About these data: all values are estimated by a machine-learned model of the named method and are neither calculated nor measured. Some random noise has been added.

The ML-r2SCAN minimum segregation energy (interface minus semiconductor interior, at the most favourable site) for an extra Fe atom between lattice sites at the junction of Re2P and Si(001) (remark: an idealized interface) is about -2.8 eV.
Density functional theory with ML-r2SCAN puts the interfacial dopant segregation energy for substitutional As on the Si site at the interface of SiGe(001) with an overlayer of amorphous Al0.9Mg0.1O1.45 (remark: an idealized interface; a learned potential made the glass) at about -1.15 eV.
Note on the Zr/Si(111) heterointerface hosting the Mo_i defect (remark: an idealized interface): segregation energy (minimum dopant energy over interface sites minus its energy within the semiconductor) with ML-r2SCAN is -3.6 eV.
Note that the ML-r2SCAN dopant segregation energy (positive if the dopant prefers the semiconductor interior to every interface site) for the Cl interstitial placed at the NbO (relaxed from COD 1010410)-on-Si(111) interface (remark: an idealized interface) is about -3.3 eV.
[ML-r2SCAN] The interfacial segregation energy for an interstitial Ti atom at the amorphous Mg0.8Al0.2O1.1/Si(001) interface (remark: an idealized interface; a learned potential made the glass) is -0.6 eV.
Our ML-r2SCAN estimate of the best-site segregation energy (interface minus semiconductor interior) for an extra Al atom between lattice sites at the interface that SiGe(001) forms with amorphous Dy2O3 (remark: an idealized interface; a learned potential made the glass) is -5.44 eV.
For substitutional As placed at the CoSi2-on-Ge(110) interface (remark: an idealized interface), the solute segregation energy (energy with the dopant at its preferred interface site less that with it in the semiconductor) expected from ML-r2SCAN is -0.7 eV.
Here the segregation energy (dopant energy at the best interface site minus that inside the semiconductor) for Re (hcp) on Ge(110) with an extra N atom between lattice sites at the interface (remark: an idealized interface) is given by ML-r2SCAN as -1.9 eV.
System: an interface between PdCoO2 and Si(111) containing Fe at an interstitial site (remark: an idealized interface); functional: ML-r2SCAN; segregation energy (best interface site versus semiconductor bulk, negative values favour pile-up): -0.37 eV.
Estimated segregation energy (energy change on moving the dopant from inside the semiconductor to its most stable interface site) for substitutional Se on the Si site at the interface that Si(110) forms with ScRh3 (relaxed from COD 2310176) (remark: an idealized interface) (ML-r2SCAN): -2.6 eV.
Our ML-r2SCAN estimate of the best-site segregation energy (interface minus semiconductor interior) for a single C atom replacing Ge at the interface that Ge(001) forms with amorphous TiZrO4 (remark: an idealized interface; a learned potential made the glass) is -1.4 eV.
